Estimates from a network trained on simulations for possibly hypothetical materials

According to ML-DFT-r2SCAN, VGe2 on AlGaN2(0001) has an interface energy of 1.79 J/m². According to ML-DFT-r2SCAN, CuMgBeAlS4 (Pc) has an estimated band gap of 3.13 eV.